Surrogate-model predictions

P3221 SiO2(01-11) on Pm-3m Ca3PN(110) was studied in ML-r2SCAN+rVV10, where its interfacial work of separation equals 1.53 J/m^2.

the P6_3/mmc niobium gallium carbide (0001)/P-62m palladium silicide (11-21) interface was studied in ML-r2SCAN+rVV10, where its interfacial work of separation equals 4.08 J/m^2.

the P6_3/mmc CaIn2P2 (0001)/Fm-3m strontium chloride (110) interface was studied in ML-r2SCAN+rVV10, where its interfacial work of separation equals 0.61 J/m^2.

Within ML-r2SCAN+rVV10, the I4/mmm Sr4As2O (001)/I4/mmm Ca4Bi2O (001) interface is found to have an interfacial work of separation of 1.06 J/m^2.

Within ML-r2SCAN+rVV10, the Fd-3m TiW (111) [bcc (111)]/C2/m Sb2AsS2 (20-1) interface (remark: this method failed a lab check: work of separation) is found to have an interfacial work of separation of 3.53 J/m^2.

the Fm-3m aluminum (111)/P-3m1 Sm2O2Se (01-11) interface was studied in ML-r2SCAN+rVV10 (remark: this method failed a lab check: work of separation), where its interfacial work of separation equals 1.01 J/m^2.

Within ML-r2SCAN+rVV10, C2/m TaSb2(20-1) on R3m NiS(10-11) is found to have an interfacial work of separation of 1.24 J/m^2.

the C2/m Pt3Si (110)/Fm-3m aluminum (100) interface was studied in ML-r2SCAN+rVV10, where its interfacial work of separation equals 3.9 J/m^2.

the P4/mmm iron platinum (100)/P-6m2 zirconium monotelluride (11-20) interface was studied in ML-r2SCAN+rVV10, where its interfacial work of separation equals 2.86 J/m^2.

the I4/mmm La2BiO2 (103)/Pm-3m thorium monotelluride (110) interface was studied in ML-r2SCAN+rVV10, where its interfacial work of separation equals 1.28 J/m^2.

Within ML-r2SCAN+rVV10, the P6/mmm ThNi2 (10-10)/Im-3 iridium triphosphide (110) interface (remark: this method failed a lab check: work of separation) is found to have an interfacial work of separation of 4.14 J/m^2.

the F-43m NiMnSb (100)/C2/m niobium diantimonide (20-1) interface was studied in ML-r2SCAN+rVV10, where its interfacial work of separation equals 2.19 J/m^2.